Surrogate-model predictions

We ran ML-estimated HSE06 on Mn_i–Mo_Ge in tetragonal GeO2 and found that its pairing energy (energy released on pairing) for Mo_Ge²⁺ + Mn_i²⁺ -> (Mo_Ge-Mn_i)⁴⁺ is -1.32 eV.
We ran estimated HSE06 on Cl_i–Ta_Zr in monoclinic ZrO2 [P21/c] and found that its pairing energy (energy released on pairing) for E_F = E_v + E_g/2 is 0.06 eV.
We ran ML-predicted HSE06 on H_i–Cr_i in 4H-SiC and found that its pairing energy (energy released on pairing) for Cr_i⁺ + H_i⁰ -> (Cr_i-H_i)⁺ is 2.06 eV.
When Mg_W–In_W in 2H-WS2 [P63/mmc] is calculated with ML-estimated HSE06, the pairing energy (energy released on pairing) for neutral defects is 0.65 eV.